# Surrogate-model predictions for real and hypothetical materials (not calculations)

- non-crystalline 72ZnO–22WO3–6GeO2 (mol%): ML-r2SCAN with HSE06's shift (remark: a learned potential made the glass; this method failed a lab check) estimated Tauc-plot optical bandgap 3.72 eV
- non-crystalline 43.6Ta2O5–49.6HfO2–6.8Nb2O5 (mol%): ML-r2SCAN with HSE06's shift (remark: a learned potential made the glass; this method failed a lab check) estimated Tauc-plot optical bandgap 4.58 eV
- amorphous La51B44Sn5 oxynitride with 50% N: ML-r2SCAN with HSE06's shift (remark: a learned potential made the glass; this method failed a lab check) estimated Tauc-plot optical bandgap 3.44 eV
- non-crystalline 64.7SiO2–17.6Na2O–17.6GeO2 (mol%): ML-r2SCAN with HSE06's shift (remark: a learned potential made the glass; this method failed a lab check) estimated Tauc-plot optical bandgap 5.35 eV
- non-crystalline 42.9In2O3–49.6SnO2–7.5La2O3 (mol%): ML-r2SCAN with HSE06's shift (remark: a learned potential made the glass; this method failed a lab check) estimated Tauc-plot optical bandgap 2.39 eV
- amorphous Ge41Si59: ML-r2SCAN with HSE06's shift (remark: a learned potential made the glass; this method failed a lab check) estimated Tauc-plot optical bandgap 1.06 eV
- amorphous Ge43Nb23La20Pb14 oxide: ML-r2SCAN with HSE06's shift (remark: a learned potential made the glass; this method failed a lab check) estimated Tauc-plot optical bandgap 4.32 eV
- non-crystalline 64HfO2–16.3La2O3–10.5ZrO2–9.3SiO2 (mol%): ML-r2SCAN with HSE06's shift (remark: a learned potential made the glass; this method failed a lab check) estimated Tauc-plot optical bandgap 5.49 eV
- amorphous Nb51C49 oxide: ML-r2SCAN with HSE06's shift (remark: a learned potential made the glass; this method failed a lab check) estimated Tauc-plot optical bandgap 4.23 eV
- amorphous Zr84La16 oxide: ML-r2SCAN with HSE06's shift (remark: a learned potential made the glass; this method failed a lab check) estimated Tauc-plot optical bandgap 5.14 eV
- amorphous Co61Nb39 oxynitride with 55% N: ML-r2SCAN with HSE06's shift (remark: a learned potential made the glass; this method failed a lab check) estimated Tauc-plot optical bandgap 2.82 eV
- non-crystalline Si43S57: ML-r2SCAN with HSE06's shift (remark: a learned potential made the glass; this method failed a lab check) estimated Tauc-plot optical bandgap 2.73 eV
- non-crystalline Zr0.87Sr0.07Mg0.06O1.707N0.109: ML-r2SCAN with HSE06's shift (remark: a learned potential made the glass; this method failed a lab check) estimated Tauc-plot optical bandgap 4.26 eV
- non-crystalline Ga19Ge4S77: ML-r2SCAN with HSE06's shift (remark: a learned potential made the glass; this method failed a lab check) estimated Tauc-plot optical bandgap 2.07 eV
- non-crystalline Al0.5B0.23Si0.19Ba0.08O0.894N0.44: ML-r2SCAN with HSE06's shift (remark: a learned potential made the glass; this method failed a lab check) estimated Tauc-plot optical bandgap 5.07 eV
- non-crystalline La0.39Si0.39B0.22O0.761N0.623: ML-r2SCAN with HSE06's shift (remark: a learned potential made the glass; this method failed a lab check) estimated Tauc-plot optical bandgap 4.17 eV